Output of a DFT surrogate (not simulated directly):

At the ML-r2SCAN+rVV10 with HSE06 band edges level, SrZnO2 (001)/monoclinic Ga2O3 (100) shows a valence-band offset (film minus the substrate) of 0.8 eV.
According to ML-r2SCAN+rVV10 with HSE06 band edges, CsN3 (110)/MgGeAs2 (001) has a valence-band offset (film minus the substrate) of -1.1 eV.
According to ML-r2SCAN+rVV10 with HSE06 band edges, I4/mcm KN3(100) on P63/mmc AlS(0001) has a valence-band offset (film minus the substrate) of 0.1 eV.
According to ML-r2SCAN+rVV10 with HSE06 band edges, Xe (110)/hexagonal MoTe2 (0001), coincidence cell 2 has a valence-band offset (film minus the substrate) of -3.0 eV.
According to ML-r2SCAN+rVV10 with HSE06 band edges, P42/nmc HfO2(001) on I4/mmm Rb2HgO2(001) has a valence-band offset (film minus the substrate) of -4.8 eV.
According to ML-r2SCAN+rVV10 with HSE06 band edges, AlF3 (01-12)/Ag2BaS2 (0001) has a valence-band offset (film minus the substrate) of -7.2 eV.
According to ML-r2SCAN+rVV10 with HSE06 band edges, Bi2GeO5 (110)/BaNiF6 (10-10) has a valence-band offset (film minus the substrate) of 3.0 eV.
At the ML-r2SCAN+rVV10 with HSE06 band edges level, Ag2SO4 (011)/Si (100) shows a valence-band offset (film minus the substrate) of -2.1 eV.
At the ML-r2SCAN+rVV10 with HSE06 band edges level, SrAgP (0001)/Ge4As2Te7 (0001) shows a valence-band offset (film minus the substrate) of 0.4 eV.
At the ML-r2SCAN+rVV10 with HSE06 band edges level, Pm-3m CsBr(110) on F-43m InSb(110) shows a valence-band offset (film minus the substrate) of -2.8 eV.
At the ML-r2SCAN+rVV10 with HSE06 band edges level, Ba5Ta4O15 (0001)/GaSe (0001) (P63/mmc) shows a valence-band offset (film minus the substrate) of -0.6 eV.
At the ML-r2SCAN+rVV10 with HSE06 band edges level, SrS (100)/CaTe (100) shows a valence-band offset (film minus the substrate) of -1.3 eV.
At the ML-r2SCAN+rVV10 with HSE06 band edges level, Fm-3m Li2S(111) on F-43m InP(111)A, fit 2 shows a valence-band offset (film minus the substrate) of -1.7 eV.
According to ML-r2SCAN+rVV10 with HSE06 band edges, LiI (110)/ZnP2 (001) has a valence-band offset (film minus the substrate) of -1.2 eV.
According to ML-r2SCAN+rVV10 with HSE06 band edges, InTaO4 (110)/GdScO3 (100) (remark: 4f levels left out) has a valence-band offset (film minus the substrate) of -0.4 eV.
According to ML-r2SCAN+rVV10 with HSE06 band edges, ZnTe (110)/RbHoO2 (0001), coincidence cell 2 (remark: 4f levels left out) has a valence-band offset (film minus the substrate) of -1.3 eV.
At the ML-r2SCAN+rVV10 with HSE06 band edges level, Sc2Se3 (001)/LaSF (001) shows a valence-band offset (film minus the substrate) of 1.5 eV.
At the ML-r2SCAN+rVV10 with HSE06 band edges level, SnSe (100) (Pnma)/Mg3BN3 (10-10), coincidence cell 2 shows a valence-band offset (film minus the substrate) of 0.8 eV.
According to ML-r2SCAN+rVV10 with HSE06 band edges, FeF2 (110)/HgZnO2 (100) (C2/m) has a valence-band offset (film minus the substrate) of 0.6 eV.
At the ML-r2SCAN+rVV10 with HSE06 band edges level, CdZnTe2 (001) [zincblende (100)]/SrCN2 (01-12) shows a valence-band offset (film minus the substrate) of 1.3 eV.
According to ML-r2SCAN+rVV10 with HSE06 band edges, BaHfN2 (001)/Ta2O5 (110) has a valence-band offset (film minus the substrate) of 2.4 eV.
At the ML-r2SCAN+rVV10 with HSE06 band edges level, Y2GeO5 (110)/AcOBr (001) shows a valence-band offset (film minus the substrate) of -0.4 eV.
At the ML-r2SCAN+rVV10 with HSE06 band edges level, Na3OCl (110)/La2Hf2O7 (110) shows a valence-band offset (film minus the substrate) of 1.4 eV.
At the ML-r2SCAN+rVV10 with HSE06 band edges level, I4/mmm OsAl2(001) on P3121 Te(10-10) shows a valence-band offset (film minus the substrate) of -0.6 eV.